formula & symmetry & case & method & remark & result \\
\hline
BiCr$_2$OF$_7$ & Imm2 & - & ML-r2SCAN & - & high-frequency relative permittivity 3.12 \\
iron oxyhydroxide & R3m & - & ML-r²SCAN+U+rVV10 and HSE06 & - & ε$_s$ 11.4 \\
zinc tungsten nitride (Zn$_3$WN$_4$) & Pmn2$_1$ & native W interstitial (W$_{\mathrm{i}}$) & ML-r²SCAN with HSE06 band edges & further charges may be stable & E(+/0) - E$_{VBM}$ 2.66 eV \\
thallium strontium fluoride (TlSrF$_5$) & I$\bar{4}$2d & - & ML-r2SCAN & - & effective hole mass 8.5 mₑ \\
C$_6$O$_2$As$_4$F$_6$ & P2$_1$/c & - & ML-HSE06 & - & estimated electronic band gap 2.73 eV \\
Ba5Zn2SiAs2O6 & P-1 & (100) surface & ML-r2SCAN & - & specific surface energy 0.58 J/m^2 \\
Ca$_{16}$Zn$_{12}$Si$_3$SnBi$_4$ & Cmcm & - & ML-r2SCAN & - & shear modulus 31.6 GPa \\
Ti8C3N2 & R-3m & - & ML-PBEsol & - & estimated electronic band gap 0.00 eV \\
Zr-Ti-Al compound ZrTi$_4$Al$_2$ & Fm$\bar{3}$m & - & ML-r2SCAN & - & formation energy per atom -0.23 eV/atom \\
amorphous Ni53Nb21Hf17Ti9 oxide & - & - & ML-r²SCAN with HSE06's shift & a learned potential made the glass; this method failed a lab check & estimated Tauc bandgap E$_g$ 4.12 eV \\
strontium copper zirconium sulfide (Sr$_2$CuZrS$_5$) & Cmc2$_1$ & (130) face & ML-RPBE & - & DFT (RPBE) adsorption energy for H* -0.38 eV \\
Pd-Ag-Au compound PdAgAu$_2$ & Pmma & - & ML-r2SCAN & without LO-TO splitting & maximum zone-center phonon frequency (no LO-TO splitting) 184 cm-1 \\
tin tantalum niobium oxide (SnTa$_4$Nb$_4$O$_{21}$) & P2/c & - & ML-HSE06 & - & estimated electronic band gap 2.88 eV \\
Sr3Al2N4 & C2/c & - & ML-GW (G0W0@r²SCAN) & - & estimated electronic band gap 3.56 eV \\
a-Al-Si-La-O-N (cation ratio Al:Si:La = 41:36:23, N/(N+O) = 0.1) & - & - & ML-r2SCAN & a learned potential made the glass & energy of formation (E$_{form}$) -3.01 eV/atom \\
Zn$_8$SSe$_7$ & F$\bar{4}$3m & S and Zn on each other's sites, charge: 0 & ML-r2SCAN & - & formation energy of a pair of neighbouring anti-site defects 6.35 eV \\
grossular garnet Ca$_3$Al$_2$Si$_3$O$_{12}$ & - & interstitial H (H$_{\mathrm{i}}$), in the growth that favours it most & ML-r²SCAN with HSE06 band edges & further charges may be stable & formation energy for E$_F$ in the middle of the band gap 1.67 eV \\
AgB$_{26}$N$_{27}$ & Cm & - & ML-HSE06 & - & estimated electronic band gap 1.88 eV \\
nickel copper oxide (Ni$_3$CuO) & Pm$\bar{3}$m & (100) face & ML-r2SCAN & - & specific surface energy 1.49 J/m^2 \\
thallium barium yttrium sulfide (TlBa$_2$YS$_5$) & Cmc2$_1$ & - & ML-r²SCAN+rVV10 & - & effective hole mass 1.33 mₑ \\
AgTaO$_3$/CaHfO$_3$ heterojunction, pseudomorphic on PbSnO$_3$(001) & - & - & an ML model of a dielectric-dependent hybrid+SOC & this method failed a lab check & conduction band offset of the second layer with respect to the first layer 2.44 eV \\
amorphous Ge41Tl40P19 oxide & - & - & ML-r²SCAN+rVV10 & a learned potential made the glass & E-modulus 37.6 GPa \\
Ti-terminated PbTiO$_3$ (100) covered by Ru (0001) & - & - & ML-r²SCAN+rVV10 with HSE06 band edges & - & Φ$_{Bn}$ 0.77 eV \\
lanthanum yttrium telluride (La$_2$YTe$_3$) & Immm & - & ML-r²SCAN+rVV10 & - & estimated electronic band gap 0.00 eV \\
Sc-V-Co compound Sc$_5$VCo$_6$ & C2/m & - & ML-r2SCAN & - & shear modulus 66 GPa \\
Na$_2$SnCl$_6$ (100) (Fm$\bar{3}$m) covered by PrOBr (001) (P4/nmm) & - & - & ML-r²SCAN+rVV10 with HSE06 band edges & 4f levels left out & valence band offset of the film with respect to the substrate 0.15 eV \\
calcium tin iodide (Ca$_3$Sn$_7$I$_{22}$) & I4/mmm & - & ML-r²SCAN+rVV10 & - & formation energy per atom -0.86 eV/atom \\
BaScSnWO$_5$N & Cm & Cl atom occupying an O lattice site (Cl$_{\mathrm{O}}$), in the growth that favours it most & ML-r²SCAN with HSE06 band edges & further charges may be stable & formation energy for E$_F$ in the middle of the band gap 1.69 eV \\
Zr$_3$O$_4$NF & P6$_3$/m & - & ML-r2SCAN & - & ε$_s$ 21.0 \\
barium strontium copper sulfide (BaSrCu$_2$S$_3$) & C2/c & Na atom occupying a Sr lattice site (Na$_{\mathrm{Sr}}$) & ML-DD-RSH-CAM & further charges may be stable & E(0/-) - E$_{VBM}$ 0.34 eV \\
magnesium mercury cadmium selenide (MgHgCd$_2$Se$_4$) & I$\bar{4}$2m & (001) face, from the bulk band edges & ML-HSE06 & - & E$_{vac}$ − E$_{VBM}$ 6.11 eV \\
SnTi3F8 & Cmmm & - & ML-r²SCAN+U & - & estimated electronic band gap 0.97 eV \\